Crystal & Space group & System & Functional & Remark & Result \\
\hline
monolayer MoSe2 on Pt3Sn(111) & - & - & ML-r²SCAN+rVV10 with HSE06 band edges & this method failed a lab check & electron injection barrier 0.82 eV \\
Ga₁₁W₅ & I4mm & (101) slab & ML-DFT-r2SCAN & - & surface energy γ 1.44 J/m2 \\
Ti₂₁Nb₁₂Al₃Pd₄ & P2₁/m & neutral V(Ti) defect, μ_Ti at the Ti-rich limit & ML-DFT-r2SCAN & - & formation energy 1.29 eV \\
zirconium nitride (100)–monolayer bismuth selenide interface & - & - & ML-r²SCAN+rVV10 with HSE06 band edges & this method failed a lab check & electron injection barrier -0.89 eV \\